Surrogate-model predictions

At the ML-predicted HSE06 level, the Cl_As-Mg_Ga complex in zinc-blende GaAs (F-43m) (remark: shallow levels aren't counted) shows a +1/-1 thermodynamic level (from VBM) of 1.23 eV. According to estimated HSE06, the first-neighbour pair formed by one W atom in place of a host Ga atom and a single Ga vacancy in cubic GaP has a binding energy with pair and constituents neutral of 2.21 eV. At the ML-HSE06 level, the first-neighbour pair formed by the In_Ge substitutional defect and O at a site normally held by Ge in diamond-cubic Ge shows a binding energy (positive if they attract) (between neutral defects) of 1.75 eV. At the ML-predicted HSE06 level, Ca at an Y site next to substitutional Mg on the Y sublattice in cubic Y2O3 (Ia-3) shows a reaction energy gain for Ca_Y(-1) + Mg_Y(+1) → Ca_Y–Mg_Y(0) of 0.79 eV. According to surrogate r2SCAN, the Ga_Ir–V_Ir complex in Ir (Fm-3m) (fcc) has a migration barrier of 2.36 eV. At the ML-HSE06 level, the Br_O-N_O pair in beta-Ga2O3 (C2/m) shows a binding energy (positive if they attract) (Br_O(+1) + N_O(+1) → Br_O–N_O(+2)) of -0.21 eV. According to ML-r2SCAN, the +1 state of interstitial Ga atoms in GeO2 (rutile) has a migration enthalpy of 0.55 eV. According to ML-predicted HSE06, Be_Zn–V_Zn pair with charge -2 in zinc-blende ZnS has a migration barrier of 1.53 eV. According to ML-estimated HSE06, a vacancy of Hf next to interstitial N in polar orthorhombic HfO2 (remark: shallow levels aren't counted) has a (-2/-3) level measured from the valence band maximum of 3.23 eV. According to ML-predicted HSE06, substitutional Sc on the In sublattice beside a Lu_In substitution in bixbyite In2O3 has a binding energy evaluated at the conduction band's bottom of 0.04 eV. According to ML-estimated HSE06, the first-neighbour pair formed by Ca substituting for B and C on the N sublattice in h-BN (P63/mmc) has a stabilization energy of the pair in C_N(+1) + Ca_B(+1) → C_N–Ca_B(+2) of 1.88 eV. At the ML-HSE06 level, a nitrogen atom at an interstitial site beside a tungsten atom occupying an aluminum site in α-Al2O3 (R-3c) (remark: shallow levels aren't counted) shows a transition level above valence band (-1/-2) of 7.04 eV. According to ML-predicted HSE06, Mn substituting for Mg beside Li in place of one Mg atom in MgO (Fm-3m) (remark: shallow levels aren't counted) has a transition level above valence band (+2/+1) of 0.49 eV. At the surrogate HSE06 level, As on Si's site next to interstitial Mn in diamond cubic Si (Fd-3m) shows a binding energy (attraction positive) for As_Si(+1) + Mn_i(0) → As_Si–Mn_i(+1) of 0.08 eV. At the ML-HSE06 level, the interstitial I atom in charge state +1 in C (Fd-3m) (diamond-cubic) shows a migration energy of 6.05 eV. According to ML-predicted HSE06, the nearest-neighbour configuration of P occupying one C site and the Br-on-C substitution in 4H-SiC (remark: shallow levels aren't counted) has a ε(+4/+3) referenced to the valence band edge of 1.34 eV.